Compound	Space group	System	Functional	Formation energy [eV]
B2 Ba1 O7 Sc2	Pmn2₁	neutral O monovacancy (VO), O-rich chemical potentials	ML-r2SCAN meta-GGA	6.32
As1 Se1	Fm-3m	neutral Se monovacancy (VSe), Se-rich chemical potentials	ML-r2SCAN+rVV10	0.22
As1 Pd1 Te1	P2₁3	neutral Te monovacancy (VTe), Te-rich chemical potentials	ML-r2SCAN+rVV10	1.60
Al2 S3 Te2 Zn2	P-3m1	neutral S monovacancy (VS), S-rich chemical potentials	ML-r2SCAN meta-GGA	3.00
thallium zirconium selenide Tl₂Zr₃Se₆	C2/m	neutral Tl monovacancy (VTl), Tl-rich chemical potentials	ML-r2SCAN meta-GGA	0.23
zirconium titanium niobium nitride ZrTiNbN₄	Amm2	neutral N monovacancy (VN), N-rich chemical potentials	ML-r2SCAN meta-GGA	2.40
aluminum gallium palladium oxide Al₃Ga₂Pd₄O₁₂	I4/mmm	neutral O monovacancy (VO), O-rich chemical potentials	ML-r2SCAN meta-GGA	2.77
cadmium gallium sulfide CdGa₄S₇	C2	neutral S monovacancy (VS), S-rich chemical potentials	ML-r2SCAN+rVV10	2.21
CsCuPdSe5	Ccce	neutral Se vacancy, Se-rich	ML-r2SCAN meta-GGA	0.82
Pt3Ru	P-6m2	neutral Pt vacancy, Pt-rich	ML-r2SCAN meta-GGA	0.73
Zr-In compound ZrIn₃	Pm-3m	neutral Zr monovacancy (VZr), Zr-rich chemical potentials	ML-r2SCAN meta-GGA	0.55
Na1 Sb2 Si8 Ta1 Zr8	P3m1	neutral Na monovacancy (VNa), Na-rich chemical potentials	ML-r2SCAN meta-GGA	0.67
cesium tin chloride CsSn₂Cl₅	I4/mcm	neutral Cs monovacancy (VCs), Cs-rich chemical potentials	ML-r2SCAN+rVV10	5.45
Ba1 Ga2 N2 Na2 O2	P1	neutral Na monovacancy (VNa), Na-rich chemical potentials	ML-r2SCAN meta-GGA	2.16
Hf-Mg-Pb compound Hf₅MgPb₃	P6₃/mcm	neutral Pb monovacancy (VPb), Pb-rich chemical potentials	ML-r2SCAN meta-GGA	3.02
ordered TlInTe₀.₅S₁.₅	C2	neutral S monovacancy (VS), S-rich chemical potentials	ML-r2SCAN meta-GGA	1.90
La1 O4 P1	I4₁/a	neutral La monovacancy (VLa), La-rich chemical potentials	ML-r2SCAN meta-GGA	15.51
Sr-Ni-In compound Sr₂Ni₃In₂	Cmcm	neutral Sr monovacancy (VSr), Sr-rich chemical potentials	ML-r2SCAN meta-GGA	2.01
Ba-Zn compound Ba₂Zn₁₇	R-3m	neutral Ba monovacancy (VBa), Ba-rich chemical potentials	ML-r2SCAN meta-GGA	2.51
Ba3As2	P-3m1	neutral As vacancy, As-rich	ML-r2SCAN+rVV10	3.38
CoNiV4O12	C2	neutral Ni vacancy, Ni-rich	ML-r2SCAN+U	4.98
zirconium manganese oxide ZrMn₃O₈	Cmmm	neutral O monovacancy (VO), O-rich chemical potentials	ML-r2SCAN+U	2.39
C5 Ca3 Hf5 O3	R3m	neutral Ca monovacancy (VCa), Ca-rich chemical potentials	ML-r2SCAN meta-GGA	3.24
tantalum germanide Ta₂Ge	P-31m	neutral Ta monovacancy (VTa), Ta-rich chemical potentials	ML-r2SCAN meta-GGA	1.94